Estimated by a model fitted to DFT

compound, theory, remark, work of separation [J/m²]
tetragonal Bi₂O₂Se (103) with an orthorhombic CaTiO₃ (001) overlayer, ML-estimated r2SCAN+rVV10, -, 1
TiN (001) coating on Y₂SiO₅ (001) (X2 oxyorthosilicate structure), ML-estimated r2SCAN+rVV10, this method failed a lab check: a work of adhesion's change between two substrates, 1
Chevrel-phase Mo₃Te₄ (10-11) with a trigonal TiSe₂ (0001) overlayer, ML-estimated r2SCAN+rVV10, -, 0.3
tetragonal ZnGeP₂ (101) with a cubic AlAs (110) overlayer, ML-estimated r2SCAN+rVV10, -, 1
fcc Pd (100) with a β-Mo₂N (001) overlayer, ML-estimated r2SCAN+rVV10, -, 3.8
trigonal MgCl₂ (0001) with a monoclinic Hf₂Te (001) overlayer, ML-estimated r2SCAN+rVV10, this method failed a lab check: work of separation, 0.2
orthorhombic SrCaSi (100) with a hexagonal Hf (10-10) overlayer, ML-estimated r2SCAN+rVV10, this method failed a lab check: work of separation, 1.7
P63/mmc Co(10-10) on Pnma Sr2Si(010), ML-estimated r2SCAN+rVV10, this method failed a lab check: work of separation, 2.5
P63/mmc Cd(10-11) on Pm-3m YbHg(100), ML-estimated r2SCAN+rVV10, -, 1.9
rhombohedral BaTiO₃ (11-20) with a cubic NiAl (110) overlayer, ML-estimated r2SCAN+rVV10, this method failed a lab check: work of separation, 1.3
hexagonal Ba₄Ta₂O₉ (0001) with a cubic ZrO₂ (111) overlayer, ML-estimated r2SCAN+rVV10, -, 0.4
Re (0001) coating on WO₂ (100) (tugarinovite structure), ML-estimated r2SCAN+rVV10, "this method has passed no lab check, and failed one on pairs that react", 2.2
rock-salt PaN (111) with a cubic Sc₃InN (111) overlayer, ML-estimated r2SCAN+rVV10, -, 3.6
fcc Ac (100) with a hexagonal Re (10-10) overlayer, ML-estimated r2SCAN+rVV10, -, 3
Fm-3m CeO2(111) on Pnma SrCaGe(100), ML-estimated r2SCAN+rVV10, -, 1.1
Fm-3m NbN(100) on R-3m CsICl2(01-12), ML-estimated r2SCAN+rVV10, this method failed a lab check: work of separation, 1.2